## orthorhombic ScGe2 (Pnma)
ML-DFT-r2SCAN results
αV/3 at 300 K: 13.9 ×10⁻⁶ K⁻¹

## trigonal MgZn2Bi4Te4S5 (P3m1)
ML-DD-r2SCANH with spin-orbit coupling results
estimated E_gap: 0.78 eV

## non-crystalline 48PbO·41BaO·11TeO2
ML-r2SCAN+rVV10 results
remark: a learned potential made the glass
per-atom formation energy: -1.87 eV atom⁻¹

## tetragonal Zr2IrAl8 (P4/mmm)
ML-DFT-r2SCAN results
estimated E_gap: 0.00 eV

## orthorhombic YPtZn3 (Cmcm)
ML-DFT-r2SCAN results
E_form: -0.65 eV atom⁻¹

## monoclinic Y2Ni2Al (C2/c), (20-1) slab
ML-DFT-r2SCAN results
specific surface energy: 1.38 J/m^2

## tetragonal MgAlF5 (P-4)
ML-DFT-r2SCAN results
valence-band hole effective mass: 10.5 mₑ

## orthorhombic Fe2SBr2 (Cmcm)
ML-r2SCAN+U+rVV10 results
estimated E_gap: 1.61 eV

## monoclinic PO2F (P21/c), (100) slab
ML-r2SCAN+rVV10 results
specific surface energy: 0.12 J/m^2

## cubic BAs (F-43m), C_As center
ML-DD-RSH-CAM results
remark: further charges may be stable
(0/−1) defect level above the top of the valence band: 0.05 eV

## orthorhombic ordered NaBa0.5Ca0.5Ta2O6 (Immm)
ML-DFT-r2SCAN results
intraband plasma energy at the r2SCAN level: 3.61 eV

## Ba6PtAu2S (R3), (0001) surface
ML-RPBE results
energy of hydrogen adsorption with the revised Perdew–Burke–Ernzerhof (RPBE) functional: -0.33 eV

## non-crystalline 33.3Al2O3·49.3HfO2·17.3GeO2
ML-r2SCAN with HSE06's shift results
remark: a learned potential made the glass; this method failed a lab check
estimated E_Tauc: 5.50 eV

## tetragonal LiCaHf5Ti2N8 (P4/mmm)
ML-DFT-r2SCAN results
bulk elastic modulus: 226 GPa

## rhombohedral SrCaNiF6 (R3m)
ML-r2SCAN+U results
valence-band hole effective mass: 22.2 mₑ

## La/ZnO (000-1) metal-semiconductor junction
ML-r2SCAN with HSE06 band edges results
remark: this method failed a lab check
Ec − EF at the interface: -0.19 eV